crystal	space group	functional	predicted band gap [eV]
Y₃Mg₁₅Ga₂₂Ni₂Ag₃	P1	ML-r2SCAN	0.00
Mo₄SrO₈	F4̄3m	ML-r2SCAN	0.30
LaPtAu	Pmma	ML-r2SCAN+rVV10	0.00
Ca15Y9Sc6Pt20	I4/mmm	ML-r2SCAN	0.00
Y₃TaAl₃In₉O₂₅	P2₁/c	ML-r2SCAN	2.66
Sr₂InGaTe₂O₁₂	P1̄	ML-r2SCAN+rVV10	2.81
CsTlMgGa₂O₅	P1̄	ML-r2SCAN	3.48
InSiTe3	P-4n2	ML-r2SCAN+rVV10	0.83
Mn₃Cr₂₅Si₁₀Te₂	P1	ML-r2SCAN	0.00
Ca₆PtZn₃	P2₁/m	ML-r2SCAN	0.00
Hf₃NbC₂N₂	R3̄m	ML-r2SCAN	0.00
Ba3SnP	C2/m	ML-r2SCAN	0.00
Mn₆Co₁₂Si₃Te₂As	Cmm2	ML-r2SCAN	0.00
Mn₂Fe₃AlB₄	Pmmm	ML-r2SCAN	0.00
NaAgTa2O6	R3	ML-r2SCAN	2.63
YZnPuO₆	Fm3̄m	ML-r2SCAN	1.54